Estimated by a model fitted to DFT

We ran estimated HSE06 on a complex of I replacing an O atom and Mg on the Hf site in monoclinic HfO2 and found that its binding energy of the complex formed via I_O(+3) + Mg_Hf(0) → I_O–Mg_Hf(+3) is 3.33 eV.
We ran ML-predicted HSE06 on C on O's site next to S on O's site in orthorhombic Si2N2O and found that its binding energy associated with C_O(+1) + S_O(+1) → C_O–S_O(+2) is 0.97 eV.
When the Te_C substitutional defect and substitutional S on the C site on neighbouring sites in 4H-SiC is calculated with ML-HSE06, the reaction energy gain for S_C(0) + Te_C(0) → S_C–Te_C(0) is 0.2 eV.
We ran ML-estimated r2SCAN on Sb_Ge + V_Ge complex with charge -1 in germanium and found that its diffusion barrier is 0.96 eV.
We ran ML-predicted HSE06 on a nearest-neighbor pair of Te substituting for O and As replacing an O atom in α-Al2O3 (remark: shallow levels aren't counted) and found that its transition level above valence band (+1/0) is 3.35 eV.
When interstitially diffusing Ar [0] in Y2O3 (Ia-3) (bixbyite) is calculated with estimated HSE06, the diffusion barrier is 0.98 eV.
When calcium migration by the vacancy mechanism in CoSi2 (Fm-3m) (fluorite-type, on Si's site, paired with a vacancy of Si) is calculated with estimated r2SCAN, the migration energy is 2.27 eV.
We ran ML-estimated r2SCAN on Ni_Ca–V_Ca pair in charge state 0 in CaF2 (Fm-3m) (fluorite-type) and found that its energy barrier for diffusion (excluding formation) is 2.36 eV.
When the B_Si-Sb_Si complex in HfSiO4 (I41/amd) is calculated with estimated HSE06, the binding energy (positive if they attract) (Fermi level at the conduction band's bottom) is -0.39 eV.
We ran estimated HSE06 on Cu on In's site next to interstitial Li in bixbyite In2O3 and found that its binding energy (positive if they attract) (Cu_In(-1) + Li_i(+1) → Cu_In–Li_i(0)) is 0.89 eV.
We ran surrogate HSE06 on Mn on Al's site next to interstitial Li in wurtzite AlN (remark: shallow levels aren't counted) and found that its ε(+2/+1) measured down from the conduction band edge is 4.9 eV.
We ran surrogate r2SCAN on the Cu_Ti–V_Ti complex, q = -6 in TiO2 (I41/amd) (anatase) and found that its migration energy is 1.99 eV.
When gallium substituting for indium next to tantalum substituting for zinc in InGaZnO4 (P2/m) (an ordered alloy) is calculated with estimated HSE06, the binding energy (positive if they attract) (Fermi level at mid-gap) is 0.07 eV.
We ran surrogate HSE06 on N occupying one O site in the first coordination shell of interstitial Co in quartz-type GeO2 (remark: shallow levels aren't counted) and found that its transition level above valence band (+2/+1) is 1.61 eV.
When the first-neighbour pair formed by interstitial Ni and a single Ge atom replacing Si in silicon is calculated with ML-HSE06, the reaction energy gain for Ge_Si(0) + Ni_i(0) → Ge_Si–Ni_i(0) is -0.07 eV.
We ran ML-estimated r2SCAN on Si migration by the interstitial mechanism in SnO2 (P42/mnm) (rutile, charge +2) and found that its migration enthalpy is 1.23 eV.
We ran ML-estimated HSE06 on a complex of the Ba_In substitutional defect and Ba on the In sublattice at nearest-neighbour separation in In0.5Ga0.5As, with In and Ga in alternate (001) planes (the real alloy is mostly random) and found that its binding energy with the Fermi level at the valence band's top is 0.35 eV.
When Y on Zr's site next to a vacancy of Hf in Hf0.5Zr0.5O2 in hafnia's polar orthorhombic form, with Hf and Zr in alternate (001) planes is calculated with ML-predicted HSE06 (remark: shallow levels aren't counted), the thermodynamic +1/0 level above the valence band is 0.71 eV.
When Lu substituting for C with the H interstitial as its nearest neighbour in diamond is calculated with surrogate HSE06, the complex binding energy for total charge +1 is 2.87 eV.
When a Nb_Al substitution next to strontium substituting for aluminum in zinc-blende AlAs (F-43m) is calculated with ML-predicted HSE06, the fixed-charge binding energy for Nb_Al(+2) + Sr_Al(-1) → Nb_Al–Sr_Al(+1) is 0.82 eV.
We ran ML-r2SCAN on Pt_int^+4 in monoclinic ZrO2 and found that its migration enthalpy is 3.55 eV.
We ran ML-estimated HSE06 on a nearest-neighbor pair of a Si_i interstitial and interstitial K in α-quartz SiO2 (remark: shallow levels aren't counted) and found that its CBM-referenced depth of ε(0/-1) is 0.76 eV.
When Mo migration by the interstitial mechanism in BAs (F-43m) (zinc-blende, charge +4) is calculated with estimated r2SCAN, the activation energy for migration is 2.65 eV.
We ran ML-estimated HSE06 on Sb on the Ga site beside C on the Ga site in wurtzite GaN (remark: shallow levels aren't counted) and found that its E(+2/+1) − E_VBM is 2.57 eV.
When the nearest-neighbour pair of the Cu interstitial and substitutional Te on the Se site in 2H-WSe2 is calculated with surrogate HSE06, the binding energy (positive if they attract) (Fermi level at the valence band's top) is 0 eV.
When the 1NN complex of substitutional Zr on the Si site with C on the Si sublattice in β-Si3N4 (P63/m) is calculated with estimated HSE06 (remark: shallow levels aren't counted), the thermodynamic charge transition level (-3/-4) from the valence band is 5.29 eV.
We ran estimated HSE06 on a nearest-neighbor pair of an extra, interstitial chromium atom and substitutional chlorine on the sulfur sublattice in bulk 2H-WS2 and found that its binding energy evaluated at the conduction band's bottom is 0.48 eV.
When Co migration by the interstitial mechanism in LiTaO3 (R3c) (rhombohedral, charge +3) is calculated with surrogate r2SCAN, the migration energy is 2.45 eV.